Predictions of a model fitted to DFT for materials that may not exist

[ML-HSE] CaTb3S3NO5 (P-1) (remark: 4f levels left out): predicted band gap = 2.62 eV
[ML-r2SCAN with HSE06 band edges] ordered Hf0.5Ti0.5O2 (P2/c, No. 13), O monovacancy (remark: further charges may be stable): transition level above valence band (+1/0) = 4.03 eV
[ML-HSE06+SOC] Ga0.125In0.875P/Ge0.625Si0.375, coherently strained to (001)-oriented Si (remark: this method failed a lab check): hole barrier from the first layer into the second = -0.46 eV
[ML-r²SCAN] RaBi2Ta2O9 (I4/mmm): electronic permittivity by r2SCAN = 5.56
[ML-r²SCAN] amorphous N56Al29Cr15 oxide (remark: a learned potential made the glass): static dielectric constant = 6.87
[ML-HSE06+SOC] In0.9375Ga0.0625P0.5Sb0.5/AlSb on GaSb(001) (remark: this method failed a lab check): electron barrier from the first layer into the second = 0.89 eV
[an ML model of the study of a defect (r2SCAN, against HSE06's band edges)] ordered Ba0.25Sr0.75TiO3 (I4mm, No. 107), interstitial Cu (remark: further charges may be stable): defect's formation energy in mid-gap, under the growth that favours it = 2.36 eV
[ML-r2SCAN+rVV10] Rb2Pa2AsP3 (P21), at 300 K: isotopically pure lattice thermal conductivity = 2.36 W/(m K)
[ML-r2SCAN with HSE06's shift] melt-quenched amorphous Zn0.69Hf0.31O1.31 (remark: a learned potential made the glass; this method failed a lab check): predicted Tauc gap = 3.45 eV
[ML-r²SCAN] ZrIr3 on top of 4H-SiC(000-1): interface energy = 1.22 J/m²
[an ML model of the study of adsorption in HSE06 (starting from r2SCAN's structures)] Ca2BeZn3P4(0001) (P-3m1, No. 164): adsorption energy of CO by HSE06 = -0.56 eV
[ML-r2SCAN with HSE06's shift] amorphous In5Se42Te53 (remark: a learned potential made the glass; this method failed a lab check): predicted Tauc gap = 0.66 eV
[ML-r²SCAN] LaCrC2(100) (Pnma, No. 62): work function = 3.03 eV
[ML-r²SCAN] Nb3Ti (Pm-3n), neutral Nb vacancy, Nb-rich: formation energy = 2.55 eV
[ML-HSE] C20H39N5O7(010) (P1, No. 1), from the bulk band edges: ionization potential = 6.01 eV
[ML-HSE] cerium(IV) silicate (I4_1/amd, No. 141) (remark: without LO-TO splitting): highest zone-center phonon = 957 cm-1
[ML-HSE] Sc7NiSe6I6 (P-1), (1-20) surface, from the bulk band edges: ionization potential = 5.09 eV
[ML-r²SCAN] CuSi (Pnma), neutral Cu vacancy, Cu-rich: formation energy = 0.77 eV
[ML-r²SCAN] titanium (P6_3/mmc, No. 194), dilute solid solution of copper: heat of solution from its element = 0.38 eV
[ML-r²SCAN] melt-quenched amorphous Si0.58Zr0.42O2 (remark: a learned potential made the glass): static dielectric constant = 8.9
[ML-r2SCAN+rVV10] Nd6Pb3Se8S4 (Cc, No. 9): static dielectric constant = 38.1
[ML-r²SCAN] LaMg6In3Ag2Bi (P63mc): resistivity at 300 K = 34.1 μΩ cm
[ML-r2SCAN+rVV10 with HSE06 band edges] palladium(111)/tantalum(V) nitride (110) stack: electron barrier = 0.81 eV
[ML-HSE06+SOC] Ga0.25Al0.75As/Ga0.625Al0.375As, coherently strained to (001)-oriented InP (remark: this method failed a lab check): electron barrier from the first layer into the second = -0.12 eV
[ML-HSEsol] Mg7Cd16CuSe16S8 (Pm, No. 6): predicted band gap = 0.94 eV
[ML-r²SCAN] gallium (Fm-3m, No. 225), dilute solid solution of tungsten: heat of solution from its element = 1.45 eV
[ML-r2SCAN+rVV10 on a learned potential's paths] ordered CdS0.25Se0.75 (P-43m, No. 215), vacancy-mediated Cd self-diffusion, ion charge: 2, path: the easiest: migration barrier = 0.84 eV
[ML-r²SCAN] iron borate (R-3c, No. 167), temperature: 300: mean lattice thermal conductivity with one isotope of each element at 300 K by the Boltzmann equation in r2SCAN = 17.2 W/(m K)
[ML-r2SCAN with HSE06's shift] amorphous Te68Ba32 oxide (remark: a learned potential made the glass; this method failed a lab check): predicted Tauc gap = 3.79 eV
[ML-r2SCAN+rVV10] orthorhombic AlInN2(100) [wurtzite (11-20)] with a monoclinic Mg3P2O8(011) overlayer (remark: this method failed a lab check): work of separation = 0.95 J/m²
[ML-HSE] Na2MgSnCl6 (P2_1/c, No. 14): predicted band gap = 4.25 eV
[ML-r2SCAN+U] La8Ti5Tc3O28 (R-3m, No. 166): formation energy = -3.33 eV/atom